Machine-learning estimates, not calculations

quartz (SiO2) (P3221), Ag_Si substitution next to Zr in place of one Si atom by surrogate HSE06 -> charge-conserving binding energy for Ag_Si(-3) + Zr_Si(0) → Ag_Si–Zr_Si(-3) 0.22 eV
4H-SiC, Ga_C-S_Si pair by estimated HSE06 (remark: shallow levels aren't counted) -> E(+1/0) − E_VBM 2.52 eV
ZnSe (F-43m), vacancy-mediated F diffusion, zinc-blende, on Se's site, paired with a vacancy of Se, charge +1 by surrogate r2SCAN -> rate-limiting migration barrier 2.27 eV
hafnon, HfSiO4, tungsten on the silicon site paired with a chlorine atom at an interstitial site by surrogate HSE06 -> defect-pair binding energy for W_Si(+1) + Cl_i(-1) → W_Si–Cl_i(0) 1.64 eV
fluorite CeO2, V_O-Li_i complex by estimated HSE06 -> fixed-charge binding energy (q = +1) 0.6 eV
α-Al2O3, Ca on Al's site next to interstitial K by ML-HSE06 -> complex binding energy, Ca_Al(-1) + K_i(+1) → Ca_Al–K_i(0) 0.64 eV
germanium, interstitial Fe beside a Bi_Ge substitution by estimated HSE06 -> complex binding energy, Bi_Ge(+1) + Fe_i(+1) → Bi_Ge–Fe_i(+2) -0.25 eV
monoclinic HfO2 (P21/c), nearest-neighbor pair of interstitial Cu and Mo in place of one Hf atom by ML-estimated HSE06 (remark: shallow levels aren't counted) -> transition level below conduction band (-2/-3) 0.11 eV
bixbyite In2O3, F atom occupying an O site paired with Ga in place of one O atom by ML-HSE06 (remark: shallow levels aren't counted) -> +1/0 ionization level above the VBM 1.85 eV
SrTiO3 (I4/mcm), nitrogen hopping via vacancies, tetragonal, on O's site, paired with a vacancy of O, charge -1 by surrogate r2SCAN -> migration barrier 2.29 eV
zinc-blende BAs, Ba on B's site next to Lu on B's site by ML-estimated HSE06 -> reaction energy gain for Ba_B(-1) + Lu_B(0) → Ba_B–Lu_B(-1) 0.09 eV
monoclinic ZrO2 (No. 14), defect pair of interstitial vanadium and germanium incorporated on the zirconium sublattice by surrogate HSE06 -> binding energy Eb for Fermi level at the host's own trapped hole's level (positive means attraction) 0.43 eV
monoclinic Ga2O3, Na at an interstitial site directly beside F at an interstitial site by ML-predicted HSE06 -> equilibrium binding energy at mid-gap 0.85 eV
wurtzite ZnO (P63mc), interstitial lithium beside a phosphorus atom occupying a zinc site by ML-predicted HSE06 -> binding energy evaluated at the conduction band's bottom -0.33 eV
α-SnO (P4/nmm), Ag on Sn's site next to C on O's site by ML-HSE06 (remark: shallow levels aren't counted) -> transition level below conduction band (+3/+2) 0.08 eV
Cu2O (Pn-3m), Fe substituting for Cu paired with the C-on-O substitution at nearest-neighbour distance by ML-estimated HSE06 -> association energy for C_O(0) + Fe_Cu(+1) → C_O–Fe_Cu(+1) 0.8 eV
wurtzite GaN, Li_Ga-Y_Ga complex by ML-estimated HSE06 (remark: shallow levels aren't counted) -> 0/-1 level, VBM-referenced 0.7 eV
zinc-blende InP, Cl on P's site next to Sr on In's site by ML-predicted HSE06 -> binding energy when E_F lies at the conduction band's bottom 0.77 eV
silicon, first-neighbour pair formed by the Mg_Si substitutional defect and a single Cr atom replacing Si by estimated HSE06 (remark: shallow levels aren't counted) -> ε(0/-1) above the valence band maximum 1.02 eV
2H-MoS2 (P63/mmc), K atom occupying a Mo site next to substitutional Ta on the Mo sublattice by ML-estimated HSE06 -> binding energy (positive if they attract) (K_Mo(-1) + Ta_Mo(-1) → K_Mo–Ta_Mo(-2)) -0.1 eV
rhombohedral LaAlO3, N on O's site next to Se on O's site by ML-HSE06 -> energy lowering upon pairing, N_O(0) + Se_O(0) → N_O–Se_O(0) 0.34 eV
SiGe (F-43m), Ru migration by the interstitial mechanism, ordered zinc-blende, charge +1 by ML-HSE06 -> migration energy 0.97 eV
WS2, interstitial Be atom with charge 0, bulk 2H by estimated r2SCAN -> kinetic barrier to long-range diffusion 0.87 eV
wurtzite AlN (P63mc), vacancy of N next to interstitial Na by surrogate HSE06 -> complex binding energy with E_F at the valence band's top -1.25 eV
zinc-blende GaAs, nearest-neighbour pair of S on the As sublattice and substitutional Br on the As site by ML-predicted HSE06 (remark: shallow levels aren't counted) -> ε(+3/+1) referenced to the valence band edge 0.72 eV
C (Fd-3m), B on C's site next to interstitial Li by ML-estimated HSE06 -> stabilization energy of the pair in B_C(-1) + Li_i(+1) → B_C–Li_i(0) 1.53 eV
Si2N2O (Cmc21), F-on-O substitution with In at a site normally held by Si as its nearest neighbour by surrogate HSE06 (remark: shallow levels aren't counted) -> thermodynamic 0/-2 level above the valence band 4.7 eV
rutile GeO2, Ni on Ge's site next to Sb on Ge's site by ML-estimated HSE06 -> binding energy (positive if they attract) (Ni_Ge(0) + Sb_Ge(+1) → Ni_Ge–Sb_Ge(+1)) 0.14 eV
HfZrO4 (Pc), Li_Zr substitution next to the hafnium vacancy, an ordered alloy by surrogate HSE06 (remark: shallow levels aren't counted) -> -4/-5 ionization level above the VBM 2.28 eV
hcp Ru, Hf substituting Ru and migrating via a Ru vacancy by ML-r2SCAN -> energy barrier for diffusion (excluding formation) 2.54 eV
hexagonal La2O3 (P-3m1), Sn_La-Sr_La complex by estimated HSE06 (remark: shallow levels aren't counted) -> ε(+1/0) referenced to the valence band edge 0.63 eV
rutile SnO2, complex of substitutional Na on the Sn sublattice and an extra, interstitial C atom by ML-predicted HSE06 -> charge-conserving binding energy for Na_Sn(-2) + C_i(+4) → Na_Sn–C_i(+2) 5 eV